Predictions of a model fitted to DFT for possibly hypothetical materials.

formula	space group	case	theory	E$_{mig}$ [eV]
Rh$_3$N	Pm$\bar{3}$m	Rh vacancy diffusion, path: the easiest	ML-r²SCAN on a learned potential's paths	1.84